## a-(Ta2O5)0.449(SiO2)0.29(BaO)0.261
ML-r2SCAN results
remark: a learned potential made the glass
static dielectric constant: 14.0

## amorphous Ge20Te37Se22S21
ML-r2SCAN results
remark: a learned potential made the glass
static dielectric constant: 13.7

## a-(B2O3)0.324(GeO2)0.592(Al2O3)0.085
ML-r2SCAN results
remark: a learned potential made the glass
static dielectric constant: 4.84

## a-Ge47Si18Se35 (at.%)
ML-r2SCAN results
remark: a learned potential made the glass
static dielectric constant: 16.0

## a-(Al2O3)0.389(BaO)0.473(Na2O)0.137
ML-r2SCAN results
remark: a learned potential made the glass
static dielectric constant: 10.7

## a-Hf0.44Ti0.36Al0.2O0.853N0.698
ML-r2SCAN results
remark: a learned potential made the glass
static dielectric constant: 24.3

## a-(Al2O3)0.887(SrO)0.113
ML-r2SCAN results
remark: a learned potential made the glass
static dielectric constant: 8.8

## a-(P2O5)0.59(K2O)0.41
ML-r2SCAN results
remark: a learned potential made the glass
static dielectric constant: 6.39

## amorphous Sb91Li4Ti5 oxide
ML-r2SCAN results
remark: a learned potential made the glass
static dielectric constant: 15.3

## amorphous Si71Al15Na14 oxide
ML-r2SCAN results
remark: a learned potential made the glass
static dielectric constant: 4.84

## a-(Nb2O5)0.46(SiO2)0.54
ML-r2SCAN results
remark: a learned potential made the glass
static dielectric constant: 12.3

## a-Si0.45Zr0.3Hf0.25O0.27N1.153
ML-r2SCAN results
remark: a learned potential made the glass
static dielectric constant: 18.6

## amorphous Ti82Nb11Fe7 oxide
ML-r2SCAN results
remark: a learned potential made the glass
static dielectric constant: 30.5

## a-(Al2O3)0.6(Y2O3)0.218(HfO2)0.182
ML-r2SCAN results
remark: a learned potential made the glass
static dielectric constant: 12.1

## a-(La2O3)0.661(Al2O3)0.174(TiO2)0.165
ML-r2SCAN results
remark: a learned potential made the glass
static dielectric constant: 22.8

## a-(La2O3)0.739(SiO2)0.261
ML-r2SCAN results
remark: a learned potential made the glass
static dielectric constant: 23.5

## amorphous B64Al18Ca18 oxide
ML-r2SCAN results
remark: a learned potential made the glass
static dielectric constant: 6.19

## amorphous Zn68In28Ga4 oxide
ML-r2SCAN results
remark: a learned potential made the glass
static dielectric constant: 13.6

## a-(Al2O3)0.58(Y2O3)0.35(La2O3)0.07
ML-r2SCAN results
remark: a learned potential made the glass
static dielectric constant: 13.3

## amorphous La94Ba6 oxide
ML-r2SCAN results
remark: a learned potential made the glass
static dielectric constant: 25.5

## a-Hf0.74Al0.26O0.821N0.699
ML-r2SCAN results
remark: a learned potential made the glass
static dielectric constant: 20.9

## a-(ZrO2)0.857(Al2O3)0.143
ML-r2SCAN results
remark: a learned potential made the glass
static dielectric constant: 20.3

## amorphous Hf42Si30Al28 oxynitride with 59% N
ML-r2SCAN results
remark: a learned potential made the glass
static dielectric constant: 15.0

## a-(HfO2)0.675(Al2O3)0.325
ML-r2SCAN results
remark: a learned potential made the glass
static dielectric constant: 14.2

## amorphous Sn80In13Si7 oxide
ML-r2SCAN results
remark: a learned potential made the glass
static dielectric constant: 14.2

## amorphous Hf64Si16Al11Mg9 oxide
ML-r2SCAN results
remark: a learned potential made the glass
static dielectric constant: 14.4

## a-Zr95H5 (at.%, density 2.243 g/cm³)
ML-r2SCAN results
remark: a learned potential made the glass
static dielectric constant: 16.7

## a-(Lu2O3)0.658(SnO2)0.291(K2O)0.051
ML-r2SCAN results
remark: a learned potential made the glass
static dielectric constant: 15.0

## a-(Al2O3)0.576(HfO2)0.368(SiO2)0.032(La2O3)0.024
ML-r2SCAN results
remark: a learned potential made the glass
static dielectric constant: 11.4

## amorphous Zr52Ti42Al6 oxide
ML-r2SCAN results
remark: a learned potential made the glass
static dielectric constant: 24.8

## a-(SrO)0.57(SiO2)0.355(Ta2O5)0.075
ML-r2SCAN results
remark: a learned potential made the glass
static dielectric constant: 11.0

## a-(HfO2)0.571(Ta2O5)0.229(La2O3)0.2
ML-r2SCAN results
remark: a learned potential made the glass
static dielectric constant: 20.5